Estimates, from a fitted model

# ML-estimated electron effective mass [free electron masses]; ML-estimated Young's modulus [GPa]; ML-estimated bulk modulus B [gigapascals]
In5CuO8 | 0.251 145 165
Sr2Zn4Fe3N7 | 2.14 130 102
Na2Si2Se5 | 0.82 24.1 19.6
RbScP2O7 | 4.10 99 61
RbHgSb | 0.0497 33.6 22.6
Si2S3 | 0.91 32.8 19.1
NbOSe | 1.23 90 60
Y1.97Dy0.03O3 | 0.59 176 147
Cs3NaCe6Br22 | 31.9 22.4 17.8
Ca3Sc2Ti3Te12 | 0.54 48.5 36.3